A fitted model's guesses (not simulated directly):

Compound & Method & Remark & Static dielectric constant \\
\hline
zirconium tantalum oxide glass (Zr₀.₉₂Ta₀.₀₈O₂.₀₄) & ML-r²SCAN & a learned potential made the glass & 24 \\
SiZrON glass (31.9 at.% Si, 3.2 at.% Zr, 54.5 at.% O and 10.4 at.% N) & ML-r²SCAN & a learned potential made the glass & 5.2 \\